Surrogate-model predictions

## Ta(110) on a CaTiO3(001) (orthorhombic perovskite structure) substrate
ML-estimated r2SCAN+rVV10 results
remark: this method failed a lab check: a work of adhesion's change between two substrates
separation work: 2.2 J m-2

## tetragonal FeNi(100) grown on bcc Cs(110)
ML-estimated r2SCAN+rVV10 results
ideal work of separation (W_sep): 0.9 J m-2

## rhombohedral Zr3O(0001) grown on tetragonal InBi(001)
ML-estimated r2SCAN+rVV10 results
ideal work of separation (W_sep): 2.1 J m-2

## cubic DyH2(110) grown on tetragonal TiH2(101)
ML-estimated r2SCAN+rVV10 results
ideal work of separation (W_sep): 1.5 J m-2

## pyrite-type PdAs2(100) grown on B2 YAg(110)
ML-estimated r2SCAN+rVV10 results
ideal work of separation (W_sep): 2.6 J m-2

## Pnnm Pd2B(101) on Pm-3m Sr3SnO(110)
ML-estimated r2SCAN+rVV10 results
ideal work of separation (W_sep): 1.8 J m-2

## orthorhombic BaZnOS(010) grown on trigonal SrMg2Sb2(0001)
ML-estimated r2SCAN+rVV10 results
ideal work of separation (W_sep): 0.5 J m-2

## orthorhombic Ag3PSe4(010) grown on trigonal La2O3(0001)
ML-estimated r2SCAN+rVV10 results
ideal work of separation (W_sep): 0.7 J m-2

## P6/mmm HfB2(10-11) on I-42m V3S(110)
ML-estimated r2SCAN+rVV10 results
ideal work of separation (W_sep): 4.1 J m-2

## orthorhombic Ag3Sn(100) grown on orthorhombic ScAlN2(100) [wurtzite (11-20)]
ML-estimated r2SCAN+rVV10 results
remark: this method failed a lab check: work of separation
ideal work of separation (W_sep): 1.3 J m-2

## I-42d AgInSe2(101) on I4/mmm Ca2ZnN2(001)
ML-estimated r2SCAN+rVV10 results
ideal work of separation (W_sep): 0.5 J m-2

## cubic Ir(111) grown on orthorhombic BaZnF4(110)
ML-estimated r2SCAN+rVV10 results
remark: this method failed a lab check: work of separation
ideal work of separation (W_sep): 0.6 J m-2

## C15 NdPt2(111) grown on hexagonal Ta4AlC3(0001)
ML-estimated r2SCAN+rVV10 results
ideal work of separation (W_sep): 3.9 J m-2

## Pm-3m BaNbO3(100) on I4/mmm Mn2Au(110)
ML-estimated r2SCAN+rVV10 results
ideal work of separation (W_sep): 1.6 J m-2

## tetragonal Zr5Te4(110) grown on cubic ScS(100)
ML-estimated r2SCAN+rVV10 results
ideal work of separation (W_sep): 1 J m-2

## tetragonal BaNb4O6(001) grown on orthorhombic La4O4Se3(100)
ML-estimated r2SCAN+rVV10 results
remark: this method failed a lab check: work of separation
ideal work of separation (W_sep): 1.3 J m-2

## cubic Ca(110) grown on TaN(10-11) [P-62m]
ML-estimated r2SCAN+rVV10 results
ideal work of separation (W_sep): 2.2 J m-2

## Ce(001) on a V-terminated V2AlC(0001) (211 MAX structure) substrate
ML-estimated r2SCAN+rVV10 results
remark: this method has passed no lab check, and failed one on pairs that react
separation work: 3.3 J m-2

## hcp Os(10-10) grown on bcc Mo(100)
ML-estimated r2SCAN+rVV10 results
ideal work of separation (W_sep): 5.9 J m-2

## tetragonal TiAlN2(001) [rock salt (100)] grown on kagome CoSn(10-10)
ML-estimated r2SCAN+rVV10 results
ideal work of separation (W_sep): 2.4 J m-2

## cubic LiCl(100) grown on orthorhombic Sr2SnS4(100)
ML-estimated r2SCAN+rVV10 results
ideal work of separation (W_sep): 0.3 J m-2

## Fm-3m LaTe(100) on Fm-3m ZrB12(100)
ML-estimated r2SCAN+rVV10 results
ideal work of separation (W_sep): 2 J m-2

## Cmcm ZrSi2(010) on Fm-3m LaTe(100)
ML-estimated r2SCAN+rVV10 results
ideal work of separation (W_sep): 1.9 J m-2

## C2/m TiO(201) on P63/mmc Tl(10-11)
ML-estimated r2SCAN+rVV10 results
ideal work of separation (W_sep): 1.4 J m-2

## tetragonal Ti4O5(101) grown on hexagonal Mg(10-11)
ML-estimated r2SCAN+rVV10 results
ideal work of separation (W_sep): 2 J m-2

## tetragonal Ir3Si(110) grown on hexagonal Ti5Si3(10-11)
ML-estimated r2SCAN+rVV10 results
ideal work of separation (W_sep): 6.1 J m-2

## orthorhombic Nb3B4(101) grown on cubic CdF2(111)
ML-estimated r2SCAN+rVV10 results
remark: this method failed a lab check: work of separation
ideal work of separation (W_sep): 1.9 J m-2

## L12 Ni3Si(111) grown on hexagonal Ta2GaC(0001)
ML-estimated r2SCAN+rVV10 results
ideal work of separation (W_sep): 5.3 J m-2

## cubic MgPd(100) grown on trirutile MgSb2O6(100)
ML-estimated r2SCAN+rVV10 results
remark: this method failed a lab check: work of separation
ideal work of separation (W_sep): 2.6 J m-2

## cubic LaPd3(100) grown on tetragonal WB(001)
ML-estimated r2SCAN+rVV10 results
ideal work of separation (W_sep): 3.5 J m-2

## trigonal PtSe2(0001) grown on TiO2(101) [I4_1/amd]
ML-estimated r2SCAN+rVV10 results
remark: this method failed a lab check: work of separation
ideal work of separation (W_sep): 0.3 J m-2

## P63/mmc Dy(0001) on 4H SiC(0001)A
ML-estimated r2SCAN+rVV10 results
remark: this method failed a lab check: work of separation
ideal work of separation (W_sep): 4.8 J m-2